Estimated by a model fitted to DFT

GaN, gallium vacancy complexed with a manganese interstitial / estimated hybrid DFT (HSE06) / binding energy E_b (> 0 is attractive) for (V_Ga–Mn_i)[2-] formed from V_Ga[3-] + Mn_i[+] 4.18 eV
4H-SiC, substitutional silver on the silicon site complexed with a hydrogen interstitial / estimated hybrid DFT (HSE06) (remark: shallow levels aren't counted) / acceptor ionization energy (0/-) 1.1 eV
2H-WS2, substitutional gallium on the sulfur site complexed with substitutional oxygen on the sulfur site / ML-predicted hybrid DFT (HSE06) / binding energy E_b (> 0 is attractive) for (Ga_S–O_S)[0] formed from Ga_S[0] + O_S[0] 0.31 eV
alpha-Al2O3 [R-3c], interstitial Cr next to interstitial O / ML-estimated hybrid DFT (HSE06) (remark: shallow levels aren't counted) / trap level E_t − E_v (-/2-) 6.34 eV
C-type Y2O3, substitutional gallium on the oxygen site complexed with substitutional hafnium on the yttrium site / ML-hybrid DFT (HSE06) / binding energy E_b (> 0 is attractive) for (Ga_O–Hf_Y)[-] formed from Ga_O[-] + Hf_Y[0] 0.88 eV
HfO2 [Pca21], As on O's site next to Sr on Hf's site / ML-predicted hybrid DFT (HSE06) / binding energy E_b (> 0 is attractive) for (As_O–Sr_Hf)[+] formed from As_O[3+] + Sr_Hf[2-] 1.83 eV
anatase TiO2 [I41/amd], Ca on Ti's site next to Ge on Ti's site / ML-predicted hybrid DFT (HSE06) / binding energy E_b (> 0 is attractive) for (Ca_Ti–Ge_Ti)[0] formed from Ca_Ti[0] + Ge_Ti[0] 0.33 eV
alpha-quartz SiO2, copper interstitial complexed with a fluorine interstitial / estimated hybrid DFT (HSE06) (remark: shallow levels aren't counted) / trap level E_t − E_v (0/2-) 6.74 eV
m-ZrO2, substitutional arsenic on the oxygen site complexed with substitutional yttrium on the zirconium site / estimated hybrid DFT (HSE06) (remark: shallow levels aren't counted) / trap level E_t − E_v (4+/2+) 2.03 eV
beta-Si3N4, substitutional silver on the silicon site complexed with substitutional scandium on the silicon site / ML-estimated hybrid DFT (HSE06) / binding energy E_b (> 0 is attractive) for (Ag_Si–Sc_Si)[-] formed from Ag_Si[0] + Sc_Si[-] 0.32 eV
ZnO, substitutional sodium on the zinc site complexed with a manganese interstitial / ML-predicted hybrid DFT (HSE06) (remark: shallow levels aren't counted) / trap level E_t − E_v (3+/2+) 0.59 eV
diamond cubic Si [Fd-3m], Ag on Si's site next to interstitial N / ML-hybrid DFT (HSE06) / binding energy E_b (> 0 is attractive) for (Ag_Si–N_i)[-] formed from Ag_Si[-] + N_i[0] 1.47 eV
AlN, substitutional boron on the aluminum site complexed with substitutional lanthanum on the aluminum site / ML-estimated hybrid DFT (HSE06) / binding energy E_b (> 0 is attractive) for neutral pair from neutral constituents 0.59 eV
Ga2O3 [C2/m], Fe migration by the interstitial mechanism, β-phase, charge +4 / ML-predicted hybrid DFT (HSE06) / migration barrier 0.98 eV
ordered Hf0.5Zr0.5O2 [Pc], substitutional tantalum on the hafnium site complexed with substitutional tantalum on the hafnium site, ordered alloy / estimated hybrid DFT (HSE06) (remark: shallow levels aren't counted) / trap level E_t − E_v (+/0) 4.57 eV
fluorite-type CaF2, tantalum interstitial migration, q = +5 / ML-estimated hybrid DFT (HSE06) / migration barrier 3.48 eV
h-BN [P63/mmc], Re on B's site next to Ta on B's site / surrogate hybrid DFT (HSE06) (remark: shallow levels aren't counted) / acceptor ionization energy (0/-) 4.46 eV
AlAs [F-43m], vanadium migration by the interstitial mechanism, zinc-blende, charge 0 / ML-estimated DFT (r2SCAN) / migration barrier 1.49 eV
InGaZnO4 [P2/m], Cd on Ga's site next to Mg on In's site, an ordered alloy / ML-estimated hybrid DFT (HSE06) (remark: shallow levels aren't counted) / donor ionization energy (+/0) 2.79 eV
rhombohedral AlLaO3, substitutional lithium on the lanthanum site complexed with substitutional antimony on the aluminum site / ML-estimated hybrid DFT (HSE06) / binding energy E_b (> 0 is attractive) for (Li_La–Sb_Al)[2+] formed from Li_La[0] + Sb_Al[2+] 0.52 eV
rutile GeO2 [P42/mnm], F on O's site next to interstitial Mn / ML-predicted hybrid DFT (HSE06) / binding energy E_b (> 0 is attractive) for (F_O–Mn_i)[+] formed from F_O[+] + Mn_i[0] 0.26 eV
zinc-blende SiGe [F-43m], Sn on Si's site next to a vacancy of Ge, an ordered alloy / ML-predicted hybrid DFT (HSE06) / binding energy E_b (> 0 is attractive) for (Sn_Si–V_Ge)[-] formed from Sn_Si[0] + V_Ge[-] 1.2 eV
bulk 2H-MoS2, chlorine interstitial migration, q = -1 / ML-DFT (r2SCAN) / migration barrier 0.98 eV
diamond (C), substitutional sulfur complexed with an oxygen interstitial / ML-estimated hybrid DFT (HSE06) / binding energy E_b (> 0 is attractive) for (S_C–O_i)[2+] formed from S_C[2+] + O_i[0] 0.27 eV
GaSb, substitutional germanium on the gallium site complexed with substitutional silicon on the antimony site / ML-hybrid DFT (HSE06) / binding energy E_b (> 0 is attractive) for neutral pair from neutral constituents 1.1 eV